Estimates for ideal, clean interfaces

surrogate r2SCAN+rVV10 run on R-3m Sb(01-15) on P-6m2 WC(11-20) finished: separation work = 2.2 J/m2
surrogate r2SCAN+rVV10 run on Pmmn Ag3Sn(001) on Pmn21 Cu2HgSiS4(110) (remark: this method failed a lab check: work of separation) finished: separation work = 0.7 J/m2
surrogate r2SCAN+rVV10 run on cubic V₃Sn (111) deposited on cubic Mo (111) finished: separation work = 5 J/m2
surrogate r2SCAN+rVV10 run on tetragonal BaTiO₃ (110) deposited on orthorhombic AgCuS (110) finished: separation work = 0.7 J/m2
surrogate r2SCAN+rVV10 run on TiSi₂ (010) [Cmcm] deposited on cubic NaCl (100) (remark: this method failed a lab check: work of separation) finished: separation work = 0.5 J/m2
surrogate r2SCAN+rVV10 run on Fd-3m MgCu2(111) on Pm-3m NdCd(111) finished: separation work = 2.3 J/m2
surrogate r2SCAN+rVV10 run on P63/mmc Ti3Al(10-10) on R-3m B13C2(01-15) finished: separation work = 5.5 J/m2
surrogate r2SCAN+rVV10 run on I4/mmm ZrAl3(001) on P6/mmm CoSn(10-10) finished: separation work = 2.9 J/m2
surrogate r2SCAN+rVV10 run on orthorhombic YGe (111) deposited on trigonal La₂O₃ (0001) (remark: this method failed a lab check: work of separation) finished: separation work = 1.3 J/m2
surrogate r2SCAN+rVV10 run on trigonal B₂O₃ (011̄1) deposited on trigonal Te (101̄0) finished: separation work = 0.2 J/m2
surrogate r2SCAN+rVV10 run on Immm CsO(011) on P-3m1 La2O2Se(01-11) finished: separation work = 0.3 J/m2
surrogate r2SCAN+rVV10 run on P4132 Ta3Al2C(100) on P63/mmc Os(10-11) finished: separation work = 5.4 J/m2
surrogate r2SCAN+rVV10 run on Pm-3m TiTc(110) on Pm-3m LaSn3(100) finished: separation work = 3 J/m2
surrogate r2SCAN+rVV10 run on Pmc21 ScAlN2(110) [wurtzite (10-10)] on P21/c HfO2(10-1) finished: separation work = 2.6 J/m2
surrogate r2SCAN+rVV10 run on Pm-3m LuMg(100) on Pnnm RuAs2(010) (remark: this method failed a lab check: work of separation) finished: separation work = 3 J/m2
surrogate r2SCAN+rVV10 run on tetragonal CaZnF₄ (112) deposited on rhombohedral MgCO₃ (101̄4) finished: separation work = 0.9 J/m2
surrogate r2SCAN+rVV10 run on cubic HoTl (110) deposited on orthorhombic Zn₂PN₃ (100) (remark: this method failed a lab check: work of separation) finished: separation work = 1.9 J/m2
surrogate r2SCAN+rVV10 run on orthorhombic GeF₂ (100) deposited on tetragonal PtS (112) finished: separation work = 1 J/m2
surrogate r2SCAN+rVV10 run on R-3 Mo3Te4(01-12) on P4/nmm LaCuOSe(102) (remark: this method failed a lab check: work of separation) finished: separation work = 0.5 J/m2
surrogate r2SCAN+rVV10 run on cubic LaSn₃ (111) deposited on cubic Li₂S (111) (remark: this method failed a lab check: work of separation) finished: separation work = 0.5 J/m2
surrogate r2SCAN+rVV10 run on cubic LaBi (100) deposited on cubic LaSb (100) finished: separation work = 1.3 J/m2
surrogate r2SCAN+rVV10 run on Fm-3m Ni(111) on Fm-3m Cs2TeCl6(111) (remark: this method failed a lab check: work of separation) finished: separation work = 0.8 J/m2
surrogate r2SCAN+rVV10 run on C2/m Ni3Sn4(001) on F-43m ZnTe(100) (remark: this method failed a lab check: work of separation) finished: separation work = 0.9 J/m2
surrogate r2SCAN+rVV10 run on Immm CsS(011) on Fm-3m LaP(100) finished: separation work = 0.3 J/m2